Surrogate-model predictions for known or invented materials (not simulated directly):

ML-r2SCAN+rVV10 predicts that Gd$_3$BiO$_3$ (100) with a TaMoN (001) overlayer (remark: this method failed a lab check) has an interfacial work of separation of 1.28 J/m^2.

ML-r2SCAN+rVV10 gives Cd$_2$GeAs$_4$ (100) with a hexagonal BN (0001) overlayer (remark: this method failed a lab check) an interfacial work of separation of 0.28 J/m^2.

ML-r2SCAN+rVV10 predicts that P63/mmc MnBi(10-10) on R-3m RbErS2(0001) (remark: this method failed a lab check) has an interfacial work of separation of 0.28 J/m^2.

ML-r2SCAN+rVV10 predicts that AgScO$_2$ (01$\bar{1}$2) with a TaB (010) overlayer (remark: this method failed a lab check) has an interfacial work of separation of 3.01 J/m^2.

ML-r2SCAN+rVV10 predicts that Pnma Ru4Si3(001) on Fm-3m YP(100) (remark: this method failed a lab check) has an interfacial work of separation of 2.21 J/m^2.

ML-r2SCAN+rVV10 gives La$_2$Si$_2$O$_7$ (011) with a MgGeAs$_2$ (110) overlayer (remark: this method failed a lab check) an interfacial work of separation of 0.91 J/m^2.

ML-r2SCAN+rVV10 gives RhTe (10$\bar{1}$0) with a BaCu$_2$Se$_2$ (100) overlayer (remark: this method failed a lab check) an interfacial work of separation of 1.04 J/m^2.

ML-r2SCAN+rVV10 gives Ge (110) with a WSi$_2$ (101) overlayer (remark: this method failed a lab check) an interfacial work of separation of 2.19 J/m^2.

ML-r2SCAN+rVV10 predicts that Immm K2PtS2(011) on F-43m LuNiSb(110) (remark: this method failed a lab check) has an interfacial work of separation of 0.78 J/m^2.

ML-r2SCAN+rVV10 predicts that Al$_4$C$_3$ (0001) with a hexagonal CuAlO$_2$ (10$\bar{1}$0) overlayer (remark: this method failed a lab check) has an interfacial work of separation of 0.80 J/m^2.

ML-r2SCAN+rVV10 gives BaBiO$_3$ (111) with a CaMg$_2$Bi$_2$ (0001) overlayer (remark: this method failed a lab check) an interfacial work of separation of 1.88 J/m^2.

ML-r2SCAN+rVV10 gives Si (100) with a Ni$_3$P (100) overlayer (remark: this method failed a lab check) an interfacial work of separation of 3.15 J/m^2.

ML-r2SCAN+rVV10 gives V$_2$AlC (0001) with a SnS$_2$ (0001) overlayer (remark: this method failed a lab check) an interfacial work of separation of 3.76 J/m^2.

ML-r2SCAN+rVV10 gives AlInN$_2$ (100) [wurtzite (11-20)] with a SiC (110) [F$\bar{4}$3m] overlayer, lattice match 2 (remark: this method failed a lab check) an interfacial work of separation of 2.92 J/m^2.

ML-r2SCAN+rVV10 gives Fm-3m K2PdCl6(100) on P-62m Pt2Ge(10-10), fit 2 (remark: this method failed a lab check) an interfacial work of separation of 0.59 J/m^2.

ML-r2SCAN+rVV10 predicts that Cu (110) with an AlB$_2$ (10$\bar{1}$1) overlayer, lattice match 4 (remark: this method failed a lab check) has an interfacial work of separation of 2.75 J/m^2.

ML-r2SCAN+rVV10 gives Fm-3m Rb2Se(111) on I4/mmm Ca4P2O(001) (remark: this method failed a lab check) an interfacial work of separation of 0.44 J/m^2.

ML-r2SCAN+rVV10 predicts that Fm-3m SrS(100) on P63/mmc Ti2AlN(0001) (remark: this method failed a lab check) has an interfacial work of separation of 1.54 J/m^2.

ML-r2SCAN+rVV10 predicts that MgAs$_4$ (100) with a TiSi$_2$ (010) [Cmcm] overlayer (remark: this method failed a lab check) has an interfacial work of separation of 1.52 J/m^2.

ML-r2SCAN+rVV10 gives VRh$_3$ (111) with a W$_2$C (101) overlayer (remark: this method failed a lab check) an interfacial work of separation of 4.83 J/m^2.

ML-r2SCAN+rVV10 gives MgAl$_2$O$_4$ (100) with a LiCl (100) overlayer (remark: this method failed a lab check) an interfacial work of separation of 0.98 J/m^2.

ML-r2SCAN+rVV10 predicts that InP (110) with a Pd (100) overlayer (remark: this method failed a lab check) has an interfacial work of separation of 3.12 J/m^2.

ML-r2SCAN+rVV10 predicts that Nb$_4$AlC$_3$ (0001) with a Tl (0001) overlayer (remark: this method failed a lab check) has an interfacial work of separation of 2.36 J/m^2.

ML-r2SCAN+rVV10 predicts that YbIn (110) with a monoclinic MoO$_2$ (10$\bar{1}$) overlayer (remark: this method failed a lab check) has an interfacial work of separation of 2.26 J/m^2.

ML-r2SCAN+rVV10 predicts that BaS (100) with a B$_2$O$_3$ (10$\bar{1}$1) overlayer (remark: this method failed a lab check) has an interfacial work of separation of 0.56 J/m^2.

ML-r2SCAN+rVV10 predicts that Fm-3m Rb2O(111) on F-43m CuI(100) (remark: this method failed a lab check) has an interfacial work of separation of 0.35 J/m^2.

ML-r2SCAN+rVV10 predicts that Fe$_2$Al (101) [I4/mcm] with a ThN (100) overlayer (remark: this method failed a lab check) has an interfacial work of separation of 2.50 J/m^2.

ML-r2SCAN+rVV10 gives SrN$_2$O$_6$ (100) with a TaSi$_2$ (10$\bar{1}$1) overlayer (remark: this method failed a lab check) an interfacial work of separation of 1.24 J/m^2.

ML-r2SCAN+rVV10 predicts that Im-3m V(100) on Ia-3 Y2O3(110) (remark: this method failed a lab check) has an interfacial work of separation of 1.84 J/m^2.

ML-r2SCAN+rVV10 predicts that F-43m AlP(110) on F-43m CdTe(110) (remark: this method failed a lab check) has an interfacial work of separation of 0.46 J/m^2.

ML-r2SCAN+rVV10 gives P-3m1 SnSe2(0001) on P-3m1 BaMg2P2(0001) (remark: this method failed a lab check) an interfacial work of separation of 0.57 J/m^2.

ML-r2SCAN+rVV10 predicts that trigonal SiO$_2$ (10$\bar{1}$0) with an Ag$_2$F (10$\bar{1}$0) overlayer (remark: this method failed a lab check) has an interfacial work of separation of 2.21 J/m^2.